orthorhombic Cd4PTe2F (space group Pmn21), temperature: 300
functional: ML-r²SCAN+rVV10
mean lattice thermal conductivity with one isotope of each element at 300 K by the Boltzmann equation in r2SCAN: 1.4 W/(m K)